ML-r2SCAN gives B6 Ba7 Hf1 O18 (#29) an optical dielectric constant of 3.14.
ML-r2SCAN gives Na8Ga7BO16 (C2/m) a clamped-ion permittivity ε$_{∞}$ computed with the r2SCAN functional of 3.10.
ML-r2SCAN gives K2 Na1 O3 Sc1 (#67) an optical dielectric constant of 2.87.
ML-r2SCANh gives Ac1 N2 Y1 (#33) an optical dielectric constant of 5.81.
ML-r2SCAN gives Ag1 B5 Ba2 O10 (#11) an optical dielectric constant of 2.99.
ML-HSE06 predicts that Ba4 K3 O9 Sb2 Y1 (#65) has an optical dielectric constant of 4.14.
ML-HSE06 predicts that Cu1 I2 (#12) has an optical dielectric constant of 6.81.
ML-r2SCANh predicts that Be1 Cu2 Sn1 Te4 (#82) has an optical dielectric constant of 11.2.
ML-HSE06 gives Sn2VO6 (Pnma) an optical dielectric constant of 4.69.
ML-HSE06 gives Ba2 Hf1 O4 (#142) an optical dielectric constant of 3.88.
ML-r2SCAN predicts that Ni3 O4 Zn1 (#160) has an optical dielectric constant of 5.51.
ML-HSE06 gives Rb2CuBa(CN)6 (Cm) an optical dielectric constant of 2.41.
ML-r2SCAN gives O8 Si3 Sn1 (#71) an optical dielectric constant of 3.51.
ML-r2SCAN0 predicts that H$_{21}$C$_{25}$N$_{5}$O$_{6}$ (#2) has an optical dielectric constant of 2.95.
ML-r2SCAN predicts that Ca2 S3 Sr2 Te1 (#139) has a clamped-ion permittivity ε$_{∞}$ computed with the r2SCAN functional of 4.83.
ML-HSE06 gives SrGd2O4 (Fd-3m) an optical dielectric constant of 3.46.
ML-r2SCAN+U and HSE06 gives Fe1 O6 Sn1 Ti1 (#2) an optical dielectric constant of 6.12.
ML-r2SCAN gives Y2AgAlS5 (Cmc21) an optical dielectric constant of 6.82.
ML-r2SCAN predicts that Mg4 N9 Sb2 (#165) has a clamped-ion permittivity ε$_{∞}$ computed with the r2SCAN functional of 6.67.
ML-HSE06 gives Pb2RuO6 (Cmce) an optical dielectric constant of 8.9.
ML-r2SCAN gives double perovskite Ba$_{2}$ScSbO$_{6}$ a clamped-ion permittivity ε$_{∞}$ computed with the r2SCAN functional of 4.19.
ML-HSE06 predicts that Li1 Se2 Tl1 Zn1 (#156) has an optical dielectric constant of 7.18.
ML-r2SCAN predicts that Cl1 O2 Sb1 (#152) has an optical dielectric constant of 3.80.
ML-r2SCAN+U+rVV10 and HSE06 gives Br2 Zn1 (#164) an optical dielectric constant of 3.90.
ML-r2SCAN+U+rVV10 and HSE06 gives Br8 Fe2 Y1 (#8) an optical dielectric constant of 3.64.
ML-r2SCAN gives ZnBe7O8 (P-4m2) an optical dielectric constant of 3.15.
ML-HSE06, on the structure from r2SCAN+U+rVV10 gives O5 Sn1 Ti1 (#85) an optical dielectric constant of 4.01.
ML-r2SCAN predicts that Cs1 Li1 S3 Zr1 (#63) has a clamped-ion permittivity ε$_{∞}$ computed with the r2SCAN functional of 5.35.
ML-HSE06 predicts that β-Na$_{3}$SbS$_{4}$ has an optical dielectric constant of 4.27.
ML-HSE06 gives Be3 Cu12 Mg1 O48 Sn16 (#42) an optical dielectric constant of 4.14.
ML-HSE06 predicts that Be7 Ca1 Ce8 La7 N24 Y1 (#43) has an optical dielectric constant of 7.76.
ML-r2SCAN gives K4 O3 Zn1 (#9) a clamped-ion permittivity ε$_{∞}$ computed with the r2SCAN functional of 2.96.